formula & symmetry & case & method & result \\
\hline
In₂Sc₆ON & No. 225 & (100) facet & ML-r2SCAN & E_surf 1.37 J/m² \\
La7Fe3Ge2 & Cmmm & - & ML-r2SCAN+rVV10 & estimated bandgap energy 0.00 eV \\
Zr3C2S & P63/mmc & - & ML-HSE06+D3 & formation energy per atom -1.42 eV per atom \\
Bi₂Y₅Te₃As & No. 119 & - & ML-HSE06 & estimated bandgap energy 0.00 eV \\